an ML model of the study of adsorption in HSE06 (starting from r²SCAN's structures) predicts that a (001)-oriented surface of Sc3AsS3 [No. 11] has a HSE06 adsorption energy of H of 0.47 eV. ML-r2SCAN predicts that a (130)-oriented surface of Cr3Se [No. 63] has an adsorption energy of OH calculated with the r²SCAN functional of -1.01 eV. an ML model of the study of adsorption in HSE06+D4 (starting from r²SCAN's structures) predicts that the (11-3) surface of Li3Ca2USe6 [P-1] has an E_ads(S) from HSE06+D4 of 0.00 eV. ML-r2SCAN gives a (10-11)-oriented surface of Al8ZrSc3 [No. 160] an adsorption energy of CO calculated with the r²SCAN functional of -2.08 eV. ML-r2SCAN predicts that the (100) surface of CuAs2 [Fm-3m] has a hydrogen adsorption energy calculated with the r²SCAN functional of 0.11 eV. an ML model of the study of adsorption in HSE06 (starting from r²SCAN+rVV10's structures) predicts that a (021)-oriented surface of NiMo [No. 63] has a HSE06 adsorption energy of O of -1.38 eV. an ML model of the study of adsorption in HSE06 (starting from r²SCAN+rVV10's structures) gives the (10-10) surface of TiVGeN [P-3m1] an E_ads of COOH (HSE06) of -1.17 eV. ML-RPBE predicts that a (101)-oriented surface of Ba2PtCa [No. 129] has a ΔE_H (RPBE) of -0.47 eV. ML-RPBE predicts that a (201)-oriented surface of Mo4NH2 [No. 55] has a ΔE_O (RPBE) of -1.32 eV. an ML model of the study of adsorption in HSE06+D4 (starting from r²SCAN's structures) predicts that a (001)-oriented surface of Bi4ZrHfBa8O22 [No. 113] has an E_ads(H) from HSE06+D4 of -1.78 eV. an ML model of the study of adsorption in HSE06+D4 (starting from r²SCAN+rVV10's structures) predicts that a (100)-oriented surface of In2Te3 (indium sesquitelluride) [No. 38] has an E_ads(S) from HSE06+D4 of 0.29 eV. an ML model of the study of adsorption in HSE06+D4 (starting from r²SCAN's structures) gives a (0001)-oriented surface of AlMn2N [No. 194] an adsorption energy E_ads of COOH calculated using HSE06 with the D4 dispersion correction of -2.15 eV. ML-RPBE gives a (100)-oriented surface of ZnAu4Ba5 [No. 123] a ΔE_ads(OH) at the RPBE level of -1.44 eV. ML-RPBE gives the (31-3) surface of Ti5Mn6CuMoRu [Cm] a ΔE_C (RPBE) of 0.72 eV. ML-RPBE predicts that a (010)-oriented surface of TiCaSi2 [No. 57] has a ΔE_N (RPBE) of -0.64 eV. ML-r2SCAN predicts that a (113)-oriented surface of AlNi15Hf4 [No. 123] has an adsorption energy of OH calculated with the r²SCAN functional of -1.56 eV. ML-r2SCAN predicts that a (100)-oriented surface of InCu5Ir6 [No. 10] has a sulfur adsorption energy calculated with the r²SCAN functional of -1.98 eV. ML-r2SCAN predicts that a (011)-oriented surface of CuBaSe2 [No. 62] has an adsorption energy of OOH calculated with the r²SCAN functional of 3.60 eV. ML-RPBE predicts that a (110)-oriented surface of CaSiGe3 [No. 107] has a ΔE_ads(CH3) at the RPBE level of 0.57 eV. an ML model of the study of adsorption in HSE06+D4 (starting from r²SCAN's structures) predicts that a (40-1)-oriented surface of Ga5In2Zn4 [No. 12] has an E_ads(Cl) from HSE06+D4 of -0.95 eV. ML-RPBE gives a (001)-oriented surface of Au21Y12Pt2Ga [No. 47] a ΔE_ads(CO) at the RPBE level of -0.59 eV. an ML model of the study of adsorption in HSE06+D4 (starting from r²SCAN's structures) gives the (010) surface of Zn2SeS [Cm] an E_ads(H) from HSE06+D4 of 1.76 eV. an ML model of the study of adsorption in HSE06 (starting from r²SCAN's structures) predicts that a (010)-oriented surface of wurtz-stannite HgCu2SiSe4 has an E_ads of OH (HSE06) of 1.38 eV. ML-RPBE predicts that a (021)-oriented surface of BiSnY4N [No. 63] has a ΔE_H (RPBE) of -0.89 eV. ML-r2SCAN gives a (01-15)-oriented surface of AlCo2Zr2 [No. 166] a fluorine adsorption energy calculated with the r²SCAN functional of -2.36 eV. ML-RPBE predicts that a (103)-oriented surface of Cu2YGe2 [No. 139] has a ΔE_O (RPBE) of -0.63 eV. ML-RPBE gives the (121) surface of SbLiO3 [Pnma] a ΔE_ads(OOH) at the RPBE level of 3.87 eV. ML-RPBE predicts that a (013)-oriented surface of Sc3PS [No. 62] has a ΔE_H (RPBE) of -1.16 eV. an ML model of the study of adsorption in HSE06+D4 (starting from r²SCAN's structures) gives the (10-11) surface of FeCo4Ni3 [P-6m2] an adsorption energy E_ads of CO calculated using HSE06 with the D4 dispersion correction of -2.00 eV. ML-r2SCAN predicts that a (210)-oriented surface of Al2ZnGeAs4 [No. 17] has an oxygen adsorption energy calculated with the r²SCAN functional of -0.10 eV. an ML model of the study of adsorption in HSE06+D4 (starting from r²SCAN's structures) gives a (241)-oriented surface of Re3Gd2B6 [No. 15] an adsorption energy E_ads of CO calculated using HSE06 with the D4 dispersion correction of -3.01 eV. ML-RPBE predicts that a (201)-oriented surface of ZnRh2Y [No. 123] has a ΔE_O (RPBE) of -0.50 eV.